triclinic C18H22CoS4O16 [P-1]
functional: ML-HSE06
estimated direct band gap: 3.3 eV

tetragonal MgZrNi2PtO7 [I41/a]
functional: ML-r²SCAN+U
estimated direct band gap: 2.3 eV

orthorhombic BaNdCuTe3 [Cmcm]
functional: ML-r2SCAN
remark: 4f levels left out
estimated direct band gap: 1.1 eV

LuOF [P4/nmm]
functional: ML-r2SCAN
estimated direct band gap: 5.4 eV

KLi2FeO3 [Cmcm]
functional: ML-r2SCAN
estimated direct band gap: 2.6 eV

tetragonal In2GeTe5 [I4/mcm]
functional: ML-HSE06
estimated direct band gap: 0.6 eV

triclinic Cu5GaSi2Se8 [P1]
functional: ML-HSE06
estimated direct band gap: 1.5 eV

monoclinic SrPtTh2O6 [P21/m]
functional: ML-HSE06
estimated direct band gap: 3.0 eV

rhombohedral Rb6MgF8 [R-3]
functional: ML-r2SCAN
estimated direct band gap: 6.3 eV

CaTi2S5 [Pnma]
functional: ML-HSE06
estimated direct band gap: 1.7 eV

Be3In2Ga4Se12 [Pc]
functional: ML-PBEsol
estimated direct band gap: 1.5 eV

orthorhombic lanthanum(III) tungstate [Pbcn]
functional: ML-HSE06
estimated direct band gap: 6.3 eV

triclinic ThTiZnGe4H4O8 [P-1]
functional: ML-r2SCAN
estimated direct band gap: 1.7 eV

orthorhombic ordered CdTe0.5Se0.5 [Pmc21]
functional: ML-r²SCAN+rVV10
estimated direct band gap: 1.0 eV

monoclinic BaLaP2S6 [P21/c]
functional: ML-HSE06
estimated direct band gap: 3.5 eV

monoclinic Cs4Rb2Ti2O7 [P21/c]
functional: ML-HSE06
estimated direct band gap: 4.9 eV

monoclinic Y2FeMnO6 [P21/c]
functional: ML-GW (G0W0 from r²SCAN)
estimated direct band gap: 1.7 eV

Cu2Fe3V(NO4)6 [P1]
functional: ML-r²SCAN+U
estimated direct band gap: 1.4 eV

La2SnBr2 [P-3m1]
functional: ML-r²SCAN+rVV10
estimated direct band gap: 0.6 eV

trigonal CoCrSnO6 [P312]
functional: ML-r²SCANh
estimated direct band gap: 1.2 eV

orthorhombic La2TeS2 [Imm2]
functional: ML-r²SCAN+rVV10
estimated direct band gap: 2.3 eV

BaCu3NbO5 [P2221]
functional: ML-r2SCAN
estimated direct band gap: 1.2 eV

orthorhombic Li2In2GeS6 [Fdd2]
functional: ML-r²SCAN+rVV10
estimated direct band gap: 2.7 eV

monoclinic RbNaZnBr4 [P21/m]
functional: ML-HSE06
estimated direct band gap: 4.9 eV